ML estimates for materials that may not exist (not simulated directly).

Calculations on the NiSi(210)/Bi(0001) interface with ML-r²SCAN+rVV10 (remark: this method failed a lab check) yield a work of separation W_sep of 1.06 J m-2. Calculations on Al(001) on Ga-ended Ti2GaC(0001) (211 MAX structure) with ML-r²SCAN+rVV10 (remark: this method failed a lab check) yield a work of separation W_sep of 2.24 J m-2.